Rough figures, taken from calculations and perturbed at random

Re on the Mo sublattice directly beside the Se_S substitutional defect in molybdenite (MoS2) in P63/mmc was studied in approximate HSE06 (remark: the donor level of Re_Mo is probably too deep), where its fixed-charge binding energy for Re_Mo(0) + Se_S(0) + e⁻ → Re_Mo–Se_S(-1) equals 0.04 eV.
Within approximate HSE06, Ru in interstitial configuration in charge state +1 in GeO2 in P3121 (α-quartz, unpaired electrons: 3) is found to have a hopping barrier for long-range diffusion (along [0 0 1]) of 0.56 eV.
Mg on Si's site next to Mg on Si's site in α-quartz SiO2 was studied in approximate HSE06 (remark: Mg_Si–Mg_Si(-3) may not be converged; Mg_Si–Mg_Si can rearrange into a lower defect), where its transition level above valence band (-2/-3) equals 5.17 eV.
Within approximate HSE06, a single C atom replacing Ga next to the Li-on-Ga substitution in wurtzite GaN is found to have a binding energy of the pair in charge state +1 of 1.17 eV.
A nearest-neighbor pair of a missing N atom and Si in place of one B atom in bulk hexagonal BN was studied in approximate HSE06 (remark: Si_B–v_N(0) has rearranged away from the named sites), where its (0/-1) level measured from the valence band maximum equals 4.44 eV.
F atom at an interstitial site carrying total charge -1 in WS2 (bulk 2H) was studied in approximate r2SCAN (remark: r2SCAN's barrier changed by -0.12 eV from the smaller supercell to the larger, so it may not be converged in the cell's size), where its energy barrier for diffusion (excluding formation) (within the (0 0 1) plane) equals 1.29 eV.
The N_i-N_i complex in wurtzite AlN was studied in approximate HSE06 (remark: the host may rearrange around N_i–N_i(-4); N_i–N_i(-4) may not be converged), where its equilibrium binding energy at the conduction band's bottom equals -1.75 eV.
Within approximate HSE06, the Mg_Zn-W_In complex in crystalline InGaZnO4, with Ga and Zn ordered in rows is found to have a +2/+1 level below the conduction band minimum of 0.53 eV.
Within approximate DFT-r2SCAN, vanadium migration by the vacancy mechanism in TiC in Fm-3m (rock-salt, on Ti's site, paired with a vacancy of Ti) (remark: The search reached its limit of time before it had tried every likely hop, so a lower path is likelier than usual; The C atoms round a vacancy of Ti can bond to each other in many ways, of which a search meets only some) is found to have a migration barrier (in all three dimensions) of 5.45 eV.
The interstitial Ru atom, q = +1 in BeO in P63mc (wurtzite, unpaired electrons: 1) was studied in approximate HSE06, where its hopping barrier for long-range diffusion (within the (0 0 1) plane) equals 1.31 eV.
Within approximate HSE06, the S_O-Sc_Hf complex in monoclinic HfO2 in P21/c (remark: the host may rearrange around S_O–Sc_Hf(+7); S_O–Sc_Hf(+7) may not be converged; S_O–Sc_Hf(+5) may not be converged; a level of S_O–Sc_Hf may be missing) is found to have a +7/+5 ionization level above the VBM of 0.62 eV.
Within approximate HSE06, Si on Hf's site next to a vacancy of O in HfZrO4 in Pc (an ordered alloy) is found to have an energy of the 0/-1 transition above the valence band top of 4.66 eV.
Within approximate r2SCAN, mobile interstitial H [+1] in hexagonal La2O3 is found to have a migration barrier (within the (0 0 1) plane) of 0.8 eV.
Within approximate HSE06, Hf vacancy in zircon-type HfSiO4 is found to have a ε(0/-2) referenced to the valence band edge of 2.17 eV.
Within approximate HSE06, a fluorine interstitial beside a Zr_In substitution in c-In2O3 (remark: F_i can rearrange into a lower defect) is found to have a fixed-charge binding energy (q = +1) of 0.45 eV.
A nearest-neighbor pair of a Cl interstitial and S at a Si site in diamond cubic Si was studied in approximate HSE06 (remark: the host may rearrange around S_Si–Cl_i(-1); at or just beyond a band edge in HSE06), where its location of ε(0/-1) above the valence band edge equals 0.63 eV.
Within approximate HSE06, C on O's site next to Hf on Ga's site in monoclinic Ga2O3 (remark: the host may rearrange around C_O–Hf_Ga(+2)) is found to have a thermodynamic charge transition level (+2/+1) from the valence band of 1.72 eV.
A complex of the Cd vacancy and a vacant Te site in zinc-blende CdTe in F-43m was studied in approximate HSE06, where its energy released by the reaction v_Cd(0) + v_Te(+2) → v_Cd–v_Te(+2) equals 0.75 eV.
C on Si's site next to interstitial O in 4H-SiC was studied in approximate HSE06 (remark: C_Si–O_i can rearrange into a lower defect; at or just beyond a band edge in HSE06), where its ε(0/-2) referenced to the valence band edge equals 2.98 eV.
Migration of interstitial P in Ge in Fd-3m (diamond-cubic, charge +1) was studied in approximate HSE06, where its diffusion barrier (in all three dimensions) equals 0.09 eV.
Hf on Al's site next to Hf on Al's site in rhombohedral LaAlO3 in R-3c was studied in approximate HSE06 (remark: the host may rearrange around Hf_Al–Hf_Al(0)), where its depth of the +2/0 level below the CBM equals 0.96 eV.
The +6 state of the Mo interstitial in ZrSiO4 in I41/amd (zircon-type) was studied in approximate r2SCAN, where its activation energy for migration (along [0 0 1]) equals 1.61 eV.
The Nb_Ti substitutional defect next to the Sr monovacancy in tetragonal SrTiO3 was studied in approximate HSE06 (remark: sensitive to the host's soft mode; the perfect host can distort, which the reference lacks; the host may rearrange around v_Sr(0)), where its binding energy of the neutral pair equals 2.26 eV.
As substituting for Si as a nearest neighbour of one Sn atom in place of a host Ge atom in zinc-blende SiGe (an ordered alloy) was studied in approximate HSE06 (remark: As_Si–Sn_Ge(+1) can rearrange into a lower defect; Sn_Ge(0) can rearrange into a lower defect), where its binding energy evaluated at the conduction band's bottom equals 0 eV.